Rough figures, taken from calculations and perturbed at random

| crystal | system | functional | result |
|---|---|---|---|
| Si | (O$_{i}$ + Se$_{Si}$) complex | approximate HSE06 | E$_b$ for Se$_{Si}$[0] + O$_{i}$[0] ⇌ (Se$_{Si}$–O$_{i}$)[0] (positive = bound) 0.16 eV |
| gallium arsenide GaAs | (Be$_{Ga}$ + As$_{Ga}$) complex | approximate HSE06 | E$_b$ for As$_{Ga}$[0] + Be$_{Ga}$[−] ⇌ (As$_{Ga}$–Be$_{Ga}$)[−] (positive = bound) 0.04 eV |